crystal; space group; case; theory; remark; result
strontium monobromide (SrBr); R-3m; -; ML-HSE06; -; predicted band gap 0.17 eV
Sr3InAs3; Cmce; -; ML-r²SCAN+rVV10; -; electron effective mass 0.37 electron masses
Cd(0001)/ML HfSe2 junction; -; -; ML-r²SCAN+rVV10; -; unrelaxed work of separation 0.52 J/m²
amorphous (Ta2O5)0.83(Nb2O5)0.17; -; -; ML-r²SCAN with HSE06's shift; "a learned potential made the glass; this method failed a lab check"; predicted Tauc gap 4.46 eV
SrAg6Ge2; P4/mmm; (100)-oriented surface; ML-r²SCAN; -; adsorption energy of Cl by r2SCAN -2.00 eV
Rb4CuAgP2; C2/m; -; ML-r²SCAN+rVV10; -; electron effective mass 0.41 electron masses
AuGaS2; Cc; substitutional nitrogen impurity at the sulfur site, under the most favorable growth conditions for the defect; ML-r²SCAN with HSE06 band edges; further charges may be stable; formation energy with Fermi level in mid gap 2.53 eV
Rb2AgNbS4; Fddd; substitutional tungsten impurity at the niobium site; ML-HSE06; further charges may be stable; transition level above valence band (0/-1) 3.00 eV